About these data: all values are estimated by a machine-learned model of the named method and are neither calculated nor measured. Some random noise has been added.

Going by ML-predicted hybrid DFT (HSE06), the Eb (positive means attraction) for neutral defects for Ca on Ge's site next to interstitial Al in diamond-cubic Ge (Fd-3m) should be 2.4 eV.
Method: ML-predicted hybrid DFT (HSE06); property: binding energy Eb (neutral defects, positive = bound); structure: Ba on Ge's site next to interstitial Nb in zinc-blende SiGe (F-43m, an ordered alloy); value: 2.4 eV.
With ML-predicted hybrid DFT (HSE06), the complex binding energy for neutral pair from neutral constituents (energy cost of separating the pair) for an interstitial zirconium atom adjacent to tin at the silicon position (Zr_{i}–Sn_{Si}) in zinc blende Si0.5Ge0.5 (ordered alloy structure) is 0.0 eV.
Question: For the Cr-Re pair (Cr_Ge–Re_Ge) in germanium, what is the Eb (positive means attraction) for neutral defects in ML-predicted hybrid DFT (HSE06)? Answer: about 1.73 eV.
ML-predicted hybrid DFT (HSE06) | an interstitial platinum atom attached to the dopant-decorated vacancy B4V in diamond-cubic germanium (Fd-3m) (remark: all defects neutral) | binding energy of the added interstitial | 4.0 eV
Our ML-predicted hybrid DFT (HSE06) estimate of the interstitial-to-cluster binding energy for the defect in Si (silicon) made by adding an interstitial sulfur atom to a monovacancy with four B substituted in its first shell (remark: all defects neutral) is about 5.3 eV.
Going by ML-predicted hybrid DFT (HSE06), the total binding energy (energy released on assembling the neutral cluster from isolated neutral defects) for a vacancy decorated with two Bi and two Al on adjacent substitutional sites in Ge (germanium) should be about 4.1 eV.
Our ML-predicted hybrid DFT (HSE06) estimate of the pair binding energy (isolated defects minus complex) for neutral pair from neutral constituents for Ca on Si's site next to interstitial S in diamond cubic Si (Fd-3m) is 2.4 eV.
Estimated binding energy (neutral defects, isolated defects minus complex) for the Bi-Na pair (Bi_Ge–Na_Ge) in zinc-blende Si0.5Ge0.5 (alloy in an ordered configuration) (ML-predicted hybrid DFT (HSE06)): about 2.2 eV.
